Estimates for ideal, clean interfaces

I-4 Ni3P(100) on P42/ncm AuI(001) by surrogate r2SCAN+rVV10 (remark: this method failed a lab check: work of separation) => work of separation W$_{sep}$ 1 J/m²